Cu2Sb contact to Ge(111) by ML-r2SCAN with HSE06 band edges (remark: this method failed a lab check) => ΦBn 0.58 eV
monoclinic IrS5W in P21/m, #11 by ML-r2SCAN+rVV10 => estimated band gap 0.00 eV
monoclinic HoVO4 (holmium vanadate) in P21/c, #14, (31-1) face by ML-DFT (r2SCAN) (remark: 4f levels left out) => ionization energy 7.65 eV
glassy Si0.55Al0.45O0.925N0.567 by an ML model of a learned potential => mass density (ρ) 2.79 g/cm³
hexagonal W (wolfram) in P63/mmc, #194, magnesium dissolved at low concentration by ML-DFT (r2SCAN) => enthalpy of dissolution of the solute from its elemental form 1.64 eV
SrAl2O4 in Fd-3m by ML-DFT (r2SCAN) => mh 2.66 m₀
triclinic LaS2ScTe2 in P1, #1 by ML-hybrid DFT (HSE06) => estimated band gap 0.62 eV
CaTeS2 in Pm, P on S's site by ML-r2SCAN+rVV10 with HSE06 band edges (remark: further charges may be stable) => (+1/0) CTL above the VBM 0.14 eV